Output of a DFT surrogate for possibly hypothetical materials

BaCrS<sub>2</sub>F in P2<sub>1</sub>, No. 4 was studied in ML-r2SCAN, where its first-order pressure coefficient of the electronic gap equals -8 meV/GPa.